Surrogate-model predictions

Crystal & Theory & Work of separation per unit area [J/m2] \\
\hline
cubic Ni3Si(100)/cubic CoAl(100) & ML-predicted r2SCAN+rVV10 & 5.06 \\